Machine-learning estimates, not calculations

estimated r2SCAN gives In migration by the interstitial mechanism in ZnTe (F-43m) (zinc-blende, charge +1) a migration barrier of 1.04 eV.
ML-predicted r2SCAN predicts that vacancy-assisted diffusion of substitutional tellurium on oxygen sites in monoclinic ZrO$_{2}$ (charge state +2) has a migration barrier of 2.76 eV.
ML-estimated r2SCAN predicts that Te migration by the vacancy mechanism in HfO2 (Pca21) (polar orthorhombic, on O's site, paired with a vacancy of O, charge +2) has a migration barrier of 2.31 eV.
estimated r2SCAN gives Ge migration by the interstitial mechanism in MgO (Fm-3m) (rock-salt, charge +4) a migration barrier of 2.63 eV.
ML-r2SCAN gives diffusion of interstitial selenium in β-Ga$_{2}$O$_{3}$ (charge state -2) a migration barrier of 1.15 eV.
ML-estimated r2SCAN predicts that vacancy-assisted diffusion of substitutional calcium on gallium sites in zincblende GaSb (charge state +2) has a migration barrier of 1.74 eV.
ML-HSE06 gives Ru migration by the interstitial mechanism in InP (F-43m) (zinc-blende, charge +2) a migration barrier of 1.42 eV.
ML-predicted HSE06 predicts that vacancy-assisted diffusion of substitutional zinc on silicon sites in 3C-SiC (charge state 0) has a migration barrier of 4.74 eV.
ML-HSE06 predicts that Cl migration by the interstitial mechanism in ZrSiO4 (I41/amd) (zircon-type, charge +3) has a migration barrier of 1.23 eV.
ML-estimated r2SCAN gives diffusion of interstitial bromine in rhombohedral YOF (charge state -1) a migration barrier of 1.26 eV.
ML-r2SCAN predicts that diffusion of interstitial tungsten in zincblende ZnS (charge state 0) has a migration barrier of 1.17 eV.
estimated r2SCAN predicts that diffusion of interstitial tungsten in orthorhombic Si$_{2}$N$_{2}$O (charge state 0) has a migration barrier of 1.01 eV.
estimated r2SCAN predicts that vacancy-assisted diffusion of substitutional sulfur on nitrogen sites in wurtzite AlN (charge state +4) has a migration barrier of 2.8 eV.
ML-estimated HSE06 gives diffusion of interstitial palladium in rutile TiO$_{2}$ (charge state +4) a migration barrier of 1.65 eV.
estimated r2SCAN gives Te migration by the vacancy mechanism in Ge (Fd-3m) (diamond-cubic, on Ge's site, paired with a vacancy of Ge, charge -1) a migration barrier of 1.18 eV.
ML-r2SCAN gives diffusion of interstitial beryllium in bulk 2H-WSe$_{2}$ (charge state +2) a migration barrier of 0.84 eV.
ML-predicted r2SCAN predicts that diffusion of interstitial yttrium in fluorite-type CaF$_{2}$ (charge state +3) has a migration barrier of 2.88 eV.
ML-predicted r2SCAN predicts that vacancy-assisted diffusion of substitutional niobium on zinc sites in zincblende ZnSe (charge state 0) has a migration barrier of 1.67 eV.
ML-r2SCAN predicts that diffusion of interstitial niobium in rutile GeO$_{2}$ (charge state +5) has a migration barrier of 1.57 eV.
estimated r2SCAN predicts that diffusion of interstitial zirconium in rhombohedral LaAlO$_{3}$ (charge state +2) has a migration barrier of 1.68 eV.
estimated r2SCAN predicts that diffusion of interstitial ruthenium in rhombohedral LiTaO$_{3}$ (charge state +1) has a migration barrier of 1.94 eV.
estimated r2SCAN predicts that diffusion of interstitial carbon in zincblende CdTe (charge state +2) has a migration barrier of 0.75 eV.
ML-predicted r2SCAN gives Ni migration by the interstitial mechanism in SiGe (F-43m) (ordered zinc-blende, charge 0) a migration barrier of 0.44 eV.
estimated r2SCAN gives diffusion of interstitial selenium in ordered ferroelectric Hf$_{0.5}$Zr$_{0.5}$O$_{2}$ (charge state 0) a migration barrier of 0.96 eV.